Estimates, from a fitted model

Columns: ML-estimated Debye temperature [kelvin]; ML-estimated melting point T_m [kelvins]; ML-estimated room-temperature thermal conductivity [W/(m K)]
ScB2Fe3, 580, 1896, 18.8
Cd2Ag intermetallic, 200, 700, 103
Li0.75Ag0.25Br (lithium silver bromide), 190, 703, 0.78
Ni3H20C12Br2Cl8O2, 220, 410, 1.62
Hg4BaS5 (mercury barium sulfide), 170, 1091, 0.420
LiRhC2, 430, 1321, 17.4
TmWO4Cl, 270, 1608, 2.89
KAs2, 190, 908, 1.18
B2Mn2.15Ni0.1Co4.9, 490, 1542, 11.7
BaAl9Ni2, 430, 1345, 41.4
Ca5Sb3O, 290, 1778, 1.70
Ge2 La1 Rh2, 310, 1880, 18.1
cubic Gd4HgMn intermetallic (space group F-43m), 180, 1162, 1.12
Sm6Ti3S14, 330, 1750, 1.16
TiZn2.8Cd0.2 intermetallic, 350, 1243, 26.2
CeNb intermetallic, 170, 1361, 14.8